Estimated by a model fitted to DFT

[ML-predicted r²SCAN+rVV10] I4/mmm VNi3(001) on Cmc21 Bi2SiO5(100) (remark: this method failed a lab check: work of separation): work of separation (WoS) = 3.14 J/m2